A fitted model's guesses (not first-principles results).

When monolayer PdSe2 on PdBi2 is calculated with ML-r²SCAN+rVV10 with HSE06 band edges (remark: this method failed a lab check), the φBn is 0.62 eV. When the VTe2/1L-WSi2N4 contact is calculated with ML-r²SCAN+rVV10 with HSE06 band edges (remark: this method failed a lab check), the φBn is 1.78 eV. When monolayer PtSe2 on NbN(100) is calculated with ML-r²SCAN+rVV10 with HSE06 band edges (remark: this method failed a lab check), the φBn is 0.65 eV. When monolayer PbI2 on Re(0001) is calculated with ML-r²SCAN+rVV10 with HSE06 band edges (remark: this method failed a lab check), the φBn is -0.09 eV. When the TiTe2/1L-HfSe2 contact is calculated with ML-r²SCAN+rVV10 with HSE06 band edges (remark: this method failed a lab check), the φBn is 0.31 eV. We ran ML-r²SCAN+rVV10 with HSE06 band edges on the Ni (111)/1L-α-In2Se3 (octahedral In down) contact (remark: this method failed a lab check) and found that its φBn is -0.32 eV. When monolayer PdS2 on RuAl(110) is calculated with ML-r²SCAN+rVV10 with HSE06 band edges (remark: this method failed a lab check), the φBn is 0.83 eV. When the Cu (100)/1L-WS2 contact is calculated with ML-r²SCAN+rVV10 with HSE06 band edges (remark: this method failed a lab check), the φBn is 0.64 eV.